Estimated by a model fitted to DFT

{"compound": "Fm-3m MgSe(100) on Fm-3m NaH(100)", "method": "ML-r²SCAN+rVV10", "work of separation [J/m²]": 0.37}
{"compound": "RbTbS2(10-11)/RbLuSe2(10-11)", "method": "ML-r²SCAN+rVV10", "work of separation [J/m²]": 0.65}